amorphous silicon yttrium oxynitride (Si$_{0.76}$Y$_{0.24}$O$_{1.689}$N$_{0.127}$)
functional: ML-r²SCAN
remark: a learned potential made the glass
estimated band gap including tail states: 4.1 eV

a-Si$_{0.42}$Se$_{0.31}$Sb$_{0.27}$
functional: ML-r²SCAN
remark: a learned potential made the glass
static dielectric constant ε$_0$: 15

Hf7Pt8As4Sb4 (I-4m2)
functional: ML-r²SCAN+rVV10
shear elastic modulus: 55 GPa

a-Te$_{0.59}$Ge$_{0.35}$Sb$_{0.06}$
functional: ML-r²SCAN+D3
remark: a learned potential made the glass
E$_{form}$: 0.0 eV/atom

V(110) on top of Mo$_2$N(101) (anti-anatase structure)
functional: ML-r²SCAN+rVV10
remark: this method failed a lab check
W$_{sep}$: 5.3 J/m²

monoclinic Sr$_3$PdAuO$_6$ (#11)
functional: ML-r²SCAN
shear elastic modulus: 47 GPa

orthorhombic SrCuF$_4$ (#36)
functional: ML-HSE06
high-frequency relative permittivity: 2.3

I-42d CuInS2(103) on Cmc21 Bi2GeO5(100)
functional: ML-r²SCAN+rVV10 with HSE06 band edges
barrier height for holes going from the film to the substrate: 2.4 eV

orthorhombic Nb$_6$InFeSi$_3$W$_4$ (#25)
functional: ML-r²SCAN
plasma frequency ω$_p$: 2.6 eV

monoclinic Ti$_5$WC$_5$ (#12), single W ↔ Ti site swap, charge: 0
functional: ML-r²SCAN
total energy change on exchanging the positions of two nearby atoms: 0.1 eV

bilayer Zr$_5$P$_2$I$_4$
functional: ML-r²SCAN+rVV10
remark: this method failed a lab check
work of separation W$_{sep}$: 0.32 J/m²

tetragonal Fr$_3$Cs$_3$Mg$_4$F$_{14}$ (#135), (201) face
functional: ML-r²SCAN+rVV10
surface energy per unit area: 0.5 J/m²

trigonal SrSi$_4$O$_9$ (#150)
functional: ML-r²SCAN, with HSE06's ε∞
static dielectric constant ε$_0$: 9

Pnma SrTa2O6(100) on P63/mmc WS2(0001)
functional: ML-r²SCAN+rVV10
remark: this method failed a lab check
W$_{sep}$: 0.4 J/m²

InCl3 (C2/m)
functional: ML-r²SCAN+rVV10
remark: without LO-TO splitting
highest Γ-point phonon frequency: 293 1/cm

bilayer SrHI
functional: ML-r²SCAN+rVV10
remark: this method failed a lab check
work of separation W$_{sep}$: 0.25 J/m²

ScSb3Te6 (C2/c), (113) surface
functional: ML-r²SCAN+rVV10
surface energy per unit area: 0.3 J/m²

cubic PbP$_3$Te$_4$ (#221), Te hopping between interstitial positions, path: the easiest
functional: ML-r²SCAN+rVV10 on a learned potential's paths
migration energy: 0.3 eV

Pt$_2$Si(112)/cubic ZnS(110) interface
functional: ML-r²SCAN+rVV10 with HSE06 band edges
remark: this method failed a lab check
Schottky barrier height for electrons: 1.6 eV

tetragonal Cu$_2$GaBO$_4$ (#82), (101) face
functional: ML-r²SCAN
surface energy per unit area: 0.7 J/m²

tetragonal La$_2$MnZnC (#123), (110) face
functional: ML-r²SCAN
surface energy per unit area: 1.1 J/m²

Al0.5Ga0.5N/In0.25Al0.75N on GaN(10−10)
functional: ML-HSE06 + spin-orbit coupling
remark: this method failed a lab check
barrier height for holes going from the first layer to the second layer: -0.1 eV

Y$_5$Ge$_3$/3C-SiC(100) contact
functional: ML-r²SCAN with HSE06 band edges
remark: this method failed a lab check
Schottky barrier height for electrons: 0.4 eV

triclinic C$_{14}$H$_{10}$N$_4$O$_6$Zn (#2)
functional: ML-DD-r²SCANH
estimated VBM–CBM gap: 5.3 eV

InAsP (56.25% P)/In$_{0.3125}$Al$_{0.625}$Ga$_{0.0625}$As heterojunction on GaAs(001)
functional: ML-HSE06 + spin-orbit coupling
remark: this method failed a lab check
barrier height for electrons going from the first layer to the second layer: 0.6 eV

cubic TaVRuGa (#216)
functional: ML-r²SCAN
plasma frequency ω$_p$: 0.6 eV

MgSnTeO6 (P-421m), temperature: 300
functional: ML-r²SCAN
average lattice thermal conductivity κ$_L$ at room temperature without isotope scattering (Boltzmann transport equation, r2SCAN): 19 W m-1 K-1

LiCa2Al3Si2B10Ir4 (P3m1)
functional: ML-r²SCAN
plasma frequency ω$_p$: 3.0 eV

orthorhombic manganese orthotitanate (#62), (010) face
functional: ML-r²SCAN+U
ionization potential (IP): 5.3 eV

AlSb/In$_{0.625}$Al$_{0.375}$P$_{0.6875}$Sb$_{0.3125}$ heterojunction on In$_{0.375}$Al$_{0.625}$As(001)
functional: ML-HSE06 + spin-orbit coupling
remark: this method failed a lab check
barrier height for holes going from the first layer to the second layer: 0.4 eV

cubic Y$_6$Cd$_{23}$P (#225), single Y ↔ Cd site swap, charge: 0
functional: ML-r²SCAN
total energy change on exchanging the positions of two nearby atoms: 1.8 eV

V$_3$Pd/InGaP$_2$(001) contact
functional: ML-r²SCAN
interfacial energy per unit area (γ$_{int}$): -0.1 J/m²